# Learned estimates of DFT results for possibly hypothetical materials (not first-principles results)

We ran ML-r²SCAN on tetragonal Al4 Cd1 Hg1 S8 in I-4, #82 and found that its largest clamped film e31f is 0.355 C/m². We ran ML-r²SCAN on tetragonal lanthanum(III) oxide in P-42_1c, #114 and found that its largest clamped film e31f is 0.47 C/m². We ran ML-r²SCAN on tetragonal Pd1 Ru1 Sb2 Y2 in I-42d, #122 and found that its largest clamped film e31f is 0.46 C/m². We ran ML-r²SCAN on orthorhombic Ca2 F6 Gd5 O14 Y5 in Cmc2_1, #36 and found that its largest clamped film e31f is 0.203 C/m². When tetragonal Ge1 O6 Sb1 Sc1 in P4_2nm, #102 is calculated with ML-r²SCAN, the largest clamped film e31f is 0.265 C/m². We ran ML-r2SCAN+rVV10 and r2SCAN on SrFe6CoAg2H2Se11 in Pm and found that its largest clamped film e31f is 0.217 C/m². We ran ML-r2SCAN+U and HSE06 on LaPaCo2O6 in R3 and found that its largest clamped film e31f is 1.25 C/m². We ran ML-r²SCAN on triclinic As3 Ca1 Hf2 O12 V1 in P1, #1 and found that its largest clamped film e31f is 1.22 C/m². When hexagonal Bi3 Ni1 O24 P3 Se3 in P-6m2, #187 is calculated with ML-r2SCAN+U and HSE06, the largest clamped film e31f is 0.53 C/m². We ran ML-r²SCAN on rhombohedral ordered WSe0.8S1.2 in R3m, #160 and found that its largest clamped film e31f is 0.045 C/m². When monoclinic Cl2 O6 Zn1 in P2_1, #4 is calculated with ML-r²SCAN, the largest clamped film e31f is 0.215 C/m². We ran ML-r²SCAN on orthorhombic B25 C6 N25 in Imm2, #44 and found that its largest clamped film e31f is 0.37 C/m². When monoclinic Ba1 K2 S2 Se2 Sn1 in C2, #5 is calculated with ML-r2SCAN+rVV10 and r2SCAN, the largest clamped film e31f is 0.44 C/m². When orthorhombic As1 Fe1 P1 in Pmn2_1, #31 is calculated with ML-r²SCAN, the largest clamped film e31f is 0.174 C/m². We ran ML-r2SCAN+U and HSE06 on rhombohedral Cr2 Hf1 Ni1 O6 in R3, #146 and found that its largest clamped film e31f is 0.61 C/m². We ran ML-r2SCAN+rVV10 and r2SCAN on orthorhombic Ge1 Pd1 S2 Se2 in P2_12_12_1, #19 and found that its largest clamped film e31f is 0.079 C/m². We ran ML-r2SCAN+U and HSE06 on monoclinic Fe3 Mn1 Se4 in Cm, #8 and found that its largest clamped film e31f is 0.161 C/m². We ran ML-r2SCAN+rVV10 and r2SCAN on TmLiTe2 in P-421m and found that its largest clamped film e31f is 0.341 C/m². When trigonal Al1 O6 Te1 Y1 in P312, #149 is calculated with ML-r2SCAN+U, the largest clamped film e31f is 0.323 C/m². When orthorhombic Ag3 C3 Gd1 O9 in Ama2, #40 is calculated with ML-r2SCAN and HSE06, the largest clamped film e31f is 0.285 C/m². When cubic P4 Si3 in P-43m, #215 is calculated with ML-r²SCAN, the largest clamped film e31f is 0.238 C/m². When monoclinic O12 Si4 Sn1 Zr1 in P2_1, #4 is calculated with ML-r2SCAN+U and HSE06, the largest clamped film e31f is 0.233 C/m². When orthorhombic N8 Ra1 Si6 in Imm2, #44 is calculated with ML-r²SCAN, the largest clamped film e31f is 0.53 C/m². We ran ML-r2SCAN+rVV10 and r2SCAN on monoclinic Ca2 Cd2 Se3 Te1 in C2, #5 and found that its largest clamped film e31f is 0.45 C/m². When Li7TaO6 in R3 is calculated with ML-r²SCAN, the largest clamped film e31f is 0.80 C/m². When tetragonal Ga1 In1 Te4 Zn1 in I-4, #82 is calculated with ML-r2SCAN+rVV10 and r2SCAN, the largest clamped film e31f is 0.106 C/m². We ran ML-r2SCAN+rVV10 and r2SCAN on monoclinic Ag2 Ba1 Hf1 S2 Se2 in C2, #5 and found that its largest clamped film e31f is 0.45 C/m². When rhombohedral Ga7 O10 in R32, #155 is calculated with ML-r2SCAN+rVV10 and r2SCAN, the largest clamped film e31f is 0.212 C/m². When triclinic Al5 Cd1 In3 S4 Te9 in P1, #1 is calculated with ML-r²SCAN, the largest clamped film e31f is 0.206 C/m². We ran ML-r2SCAN+U on hexagonal Mg2 O8 W3 in P6_3mc, #186 and found that its largest clamped film e31f is 0.43 C/m². We ran ML-r2SCAN+rVV10 and r2SCAN on triclinic As2 Mg1 S4 in P1, #1 and found that its largest clamped film e31f is 0.49 C/m². When Pb3Cr2HfO9 in C2 is calculated with ML-r2SCAN+U and HSE06, the largest clamped film e31f is 1.94 C/m².